In what follows, the ML-estimated refractive index of Cd₃Lu₂Ge₃O₁₂ is taken as 1.90.